Machine-learning estimates, not calculations

* monoclinic HfO2 (P21/c), single Li interstitial and F at a site normally held by O on neighbouring sites: estimated HSE06 neutral binding energy 0.73 eV
* α-quartz SiO2, C_Si-Sc_Si pair: ML-estimated HSE06 binding energy (positive if they attract) (C_Si(0) + Sc_Si(-1) → C_Si–Sc_Si(-1)) 0.73 eV
* BN, diffusing Co interstitials in the +1 charge state, hexagonal: ML-r2SCAN energy barrier for diffusion (excluding formation) 0.19 eV
* rhombohedral LaAlO3, complex of substitutional Ca on the Al sublattice and In replacing a La atom: ML-HSE06 binding energy (positive if they attract) (Fermi level at mid-gap) 0.37 eV